Estimates for ideal, clean interfaces

crystal, method, remark, work of separation [J m-2]
LuIr₂(100) deposited on silver chloride (110), surrogate r²SCAN+rVV10, this method failed a lab check: work of separation, 2.25
P-6m2 LiPd(0001) on F-43m GaSb(110), surrogate r²SCAN+rVV10, this method failed a lab check: work of separation, 1.67